# Machine-learning estimates for materials that may not exist

* tetragonal PbTeO3(101) surface, from the bulk band edges: ML-HSE06 E_vac − E_VBM 6.20 eV
* TiGe2O6(11-1) surface (space group C2/c), from the bulk band edges: ML-r²SCAN E_vac − E_VBM 8.61 eV
* Sr3CaNb2O9(01-12) surface (space group P-3m1), from the bulk band edges: ML-r²SCAN E_vac − E_VBM 5.66 eV
* CsF4(001) surface (space group P2_1/c), from the bulk band edges: ML-HSE06 E_vac − E_VBM 9.11 eV